crystal; theory; remark; density (d) [g/cc]
amorphous Si51Sr34B15 oxide; ML-r²SCAN+rVV10; a learned potential made the glass; 3.2
amorphous In₂O₃-Al₂O₃-SnO₂-SiO₂ (molar ratio 48:14.6:19.5:17.9); ML-r²SCAN+rVV10; a learned potential made the glass; 5.8
amorphous Zn38As38Si24 oxide; ML-r²SCAN+rVV10; a learned potential made the glass; 4.1
amorphous Te₄₈Ge₃₅Se₁₇; ML-r²SCAN+rVV10; a learned potential made the glass; 5.1
amorphous SrO-La₂O₃-TiO₂ (molar ratio 76.6:14.3:9.1); ML-r²SCAN+rVV10; a learned potential made the glass; 4.8
amorphous Zr25P5Se70; ML-r²SCAN+rVV10; a learned potential made the glass; 4.8
amorphous Zr69Ca31 oxide; ML-r²SCAN+rVV10; a learned potential made the glass; 4.7
amorphous As10S49Se41; ML-r²SCAN+rVV10; a learned potential made the glass; 3.2